Predictions of a model fitted to DFT for known or invented materials.

We ran ML-r²SCAN on the (101) surface of Bi3O2Se3 in I4/mmm (from the bulk band edges) and found that its VBM depth below vacuum is 4.55 eV.
We ran ML-r²SCAN on a (121)-oriented surface of ScYGdSbO7 in Imma (from the bulk band edges) and found that its VBM depth below vacuum is 6.43 eV.
When the (201) surface of Cs4K2Hf3F18 in P42/mnm (from the bulk band edges) is calculated with ML-r²SCAN, the VBM depth below vacuum is 8.28 eV.
We ran ML-HSE06 on the (001) surface of Sr7PtSn8O24 in P1 (from the bulk band edges) and found that its VBM depth below vacuum is 5.28 eV.
We ran ML-r²SCAN+U on a (110)-oriented surface of strontium titanate in Pm-3m (from the bulk band edges) and found that its VBM depth below vacuum is 6.49 eV.
When the (010) surface of K2FeP4O12 in Cc (from the bulk band edges) is calculated with ML-HSE06, the VBM depth below vacuum is 6.02 eV.
When a (112)-oriented surface of C2H7AgN6O in P21/c (from the bulk band edges) is calculated with ML-HSE06, the VBM depth below vacuum is 6.40 eV.
We ran ML-r²SCAN+rVV10 on a (010)-oriented surface of In2BaGeSe4 in I222 (from the bulk band edges) and found that its VBM depth below vacuum is 4.55 eV.
When a (0001)-oriented surface of BaCdSe2O8 in R-3 (from the bulk band edges) is calculated with ML-r²SCAN, the VBM depth below vacuum is 6.36 eV.
When a (100)-oriented surface of ferric arsenate in Cmcm (from the bulk band edges) is calculated with ML-r²SCAN+U, the VBM depth below vacuum is 8.90 eV.
We ran ML-r²SCAN on a (20-1)-oriented surface of Zr2O9As2 in C2/m (from the bulk band edges) and found that its VBM depth below vacuum is 8.27 eV.
When a (100)-oriented surface of NiZnCuCl6 in C2/c (from the bulk band edges) is calculated with ML-r²SCAN+U, the VBM depth below vacuum is 7.27 eV.